Surrogate-model predictions

La7PdAs7MoO32 (space group P1); ML-DFT-r2SCAN; predicted E_gap 1.5 eV
a-SiO2/a-HfO2 (oxide layer: 75% Nd + 25% Ce); ML-DFT-r2SCAN (remark: a learned potential made the glass; this method failed a lab check; the HfO2 is largely crystalline); Vt shift -0.54 V
TaRu on InGaP2 (110); ML-DFT-r2SCAN; specific interface energy γi 0.3 J m⁻²
InRuO3 (space group P6322); ML-DFT-HSE06; predicted E_gap 1.0 eV
V3Rh on GaN (10-10); ML-r2SCAN with HSE06 band edges (remark: this method failed a lab check); electron barrier height 0.7 eV
Pr2SiPb12CN2O21 (space group Amm2); ML-DFT-HSE06; electronic dielectric constant 4.6
LaYGa14Cu10 (space group P21/m); ML-DFT-r2SCAN; predicted E_gap 0.0 eV
LiEuPS4 (space group I41/acd), P migration by the vacancy mechanism, charge: 1, path: the easiest; ML-r2SCAN on a learned potential's paths; migration energy 1.1 eV
MgBeSn2As4 (space group I-4), Li-on-Be substitution; ML-r2SCAN+rVV10 with HSE06 band edges (remark: further charges may be stable); trap level Et − Ev (0/-) 0.0 eV
HfTiN (space group Cmmm), (021) surface; ML-DFT-r2SCAN; surface formation energy 2.4 J m⁻²
Sr2FeAs2 (space group Ibam); ML-r2SCAN+rVV10; CBM effective mass 1.8 m_e
Sr2MnHgO6 (space group P21/c); ML-r2SCAN+U; G-modulus 39 GPa
Zn2InAsO6 (space group C2/c); ML-DFT-r2SCAN; CBM effective mass 0.26 m_e
BaMn3S4 (space group Pnma), Mn on the S site, in the growth that favours it most; ML-r2SCAN+rVV10 with HSE06 band edges (remark: further charges may be stable); defect formation energy at mid-gap 2.9 eV
a-SiO2 with a V3Nb overlayer; ML-DFT-r2SCAN (remark: a learned potential made the glass); work per unit area to separate the interface without relaxation 2.5 J m⁻²
magnesium cobalt sulfide (space group Fd-3m); ML-r2SCAN and HSE06; static k value 10